# Machine-learning estimates for known or invented materials (not simulated directly)

With ML-r2SCAN+rVV10, we obtain for monoclinic C2O4N12 [P21/c] an elastic constant (C12) of 10 GPa.
Calculations on hexagonal Na2MgNiF6 [P61] with ML-r2SCAN+U yield a Curie Weiss temperature of 3 K.
With ML-r²SCAN, we obtain for LaNi2Al10 [Cmcm] (remark: probably metallic, and in good metals electrons carry most of the heat) a minimum lattice thermal conductivity of 1.21 W/(m K).
Calculations on orthorhombic Zr5Fe3Co2As [Cmm2] with ML-r²SCAN yield a reflectance (dip in reflectance) of 50.9 %.